| compound | symmetry | theory | distance to the next valence band [eV] |
|---|---|---|---|
| C₆H₁₅N₃SP₂ | P-3, no. 147 | ML-r²SCAN+rVV10 | 0.008 |
| Br₁₀CaMg₄ | I4/m, no. 87 | ML-r²SCAN+rVV10 | 0.005 |
| As₄Ca₃P₂Sr₃ | P-62m, no. 189 | ML-r²SCAN+rVV10 | 0.000 |
| MoP2H15C13IO7 | P21/m | ML-r²SCAN+rVV10 | 0.008 |